{"compound": "trigonal SrMgBeZnH8", "space_group": "P-3", "method": "ML-r2SCAN", "CBM effective mass [m_0]": 0.66}
{"compound": "gallium phosphide (100) with a tungsten carbide overlayer", "method": "ML-r2SCAN", "interfacial energy [J/m²]": 2.39}